Surrogate-model predictions

monoclinic ScTaO$_{4}$(110)/orthorhombic YAlO$_{3}$(001) interface | ML-r2SCAN+rVV10 | work of separation: 1.86 J m-2
hexagonal NbN(10$\bar{1}$2)/tetragonal BaTiO$_{3}$(110) interface | ML-r2SCAN+rVV10 (remark: this method failed a lab check: work of separation) | work of separation: 2.98 J m-2
hexagonal TiB$_{2}$(10$\bar{1}$1)/cubic ZnTe(111)B interface | ML-r2SCAN+rVV10 (remark: this method failed a lab check: work of separation) | work of separation: 0.99 J m-2
face-centered cubic Pd(100)/body-centered cubic Ra(100) interface | ML-r2SCAN+rVV10 | work of separation: 2.54 J m-2
tetragonal PbF$_{4}$(001)/cubic CdSe(110) interface | ML-r2SCAN+rVV10 | work of separation: 0.66 J m-2
I41/amd Sn(100) on I-42d CuInTe2(110) | ML-r2SCAN+rVV10 (remark: this method failed a lab check: work of separation) | work of separation: 0.5 J m-2
Pt(001) on Mg-ended KMgF3(001) (cubic perovskite structure) | ML-r2SCAN+rVV10 (remark: this method failed a lab check: a work of adhesion's change between two substrates) | work of separation: 0.55 J m-2
orthorhombic VB(010)/tetragonal MnO$_{2}$(110) interface | ML-r2SCAN+rVV10 (remark: this method failed a lab check: work of separation) | work of separation: 3.87 J m-2
Pu2C3-type Y$_{2}$C$_{3}$(100)/orthorhombic perovskite SrNbO$_{3}$(010) interface | ML-r2SCAN+rVV10 | work of separation: 2.15 J m-2
cubic Ir(111)/orthorhombic ScAlO$_{3}$(001) interface | ML-r2SCAN+rVV10 (remark: this method failed a lab check: work of separation) | work of separation: 1.75 J m-2
cubic SrHg(100)/A15 W(100) interface | ML-r2SCAN+rVV10 | work of separation: 2.54 J m-2
orthorhombic Na$_{2}$PtO$_{2}$(001)/monoclinic LaTaO$_{4}$(001) interface | ML-r2SCAN+rVV10 | work of separation: 1.07 J m-2
Ag(001) on LaAlO$_{3}$(11$\bar{2}$0) | ML-r2SCAN+rVV10 (remark: this method failed a lab check: a work of adhesion's change between two substrates) | work of separation: 0.81 J m-2
Pnma Nb2C(201) on Pm-3m NbO(100) | ML-r2SCAN+rVV10 | work of separation: 4.73 J m-2
cubic LaPt$_{2}$(110)/rhombohedral perovskite LaCuO$_{3}$(10$\bar{1}$4) interface | ML-r2SCAN+rVV10 | work of separation: 3.94 J m-2
cubic LaPd$_{3}$(111)/bct In(101) interface | ML-r2SCAN+rVV10 | work of separation: 2.05 J m-2
cubic ScB$_{12}$(111)/cubic Laves phase LuIr$_{2}$(111) interface | ML-r2SCAN+rVV10 | work of separation: 6.04 J m-2
P42/mnm RuO2(110) on Im-3m Li(100) | ML-r2SCAN+rVV10 | work of separation: 3.43 J m-2
cubic V$_{3}$Ge(100)/cubic CaS(100) interface | ML-r2SCAN+rVV10 (remark: this method failed a lab check: work of separation) | work of separation: 1.19 J m-2
P21/c LaTaO4(100) on P42/mnm SnO2(100) | ML-r2SCAN+rVV10 | work of separation: 0.92 J m-2
I4/mmm TiAl3(001) on R-3m HgIn(10-14) | ML-r2SCAN+rVV10 | work of separation: 2.12 J m-2
D03 LaMg$_{3}$(100)/tetragonal MoSi$_{2}$(110) interface | ML-r2SCAN+rVV10 | work of separation: 2.33 J m-2
R-3c InF3(01-12) on P42/mnm MnF2(101) | ML-r2SCAN+rVV10 | work of separation: 1.27 J m-2
fcc Cu(110)/monoclinic BiVO$_{4}$(010) interface | ML-r2SCAN+rVV10 (remark: this method failed a lab check: work of separation) | work of separation: 1.25 J m-2
P63/mmc Sm(0001) on P21/m Pt6Si5(001) | ML-r2SCAN+rVV10 | work of separation: 3.81 J m-2
orthorhombic IrSi(101)/hexagonal MnTe(10$\bar{1}$0) interface | ML-r2SCAN+rVV10 (remark: this method failed a lab check: work of separation) | work of separation: 1.17 J m-2
film of CuInSe2 (110) (I-42d) on Tl2PtCl6 (100) (Fm-3m) | ML-r2SCAN+rVV10 | work of separation: 0.26 J m-2
P63/mmc MnTe(10-10) on Pnnm RuSb2(010) | ML-r2SCAN+rVV10 | work of separation: 0.67 J m-2
P63/mmc Mo2GaC(10-10) on Fm-3m NbN(100) | ML-r2SCAN+rVV10 | work of separation: 1.98 J m-2
P63/mmc AuSn(10-11) on Pm-3m Pd3Sn(110) | ML-r2SCAN+rVV10 | work of separation: 2.58 J m-2
trigonal Ta$_{2}$C(01$\bar{1}$1)/orthorhombic YCuS$_{2}$(100) interface | ML-r2SCAN+rVV10 (remark: this method failed a lab check: work of separation) | work of separation: 1.51 J m-2
CaCu5-type ThIr$_{5}$(10$\bar{1}$0)/full-Heusler Co$_{2}$FeAl(111) interface | ML-r2SCAN+rVV10 | work of separation: 4.67 J m-2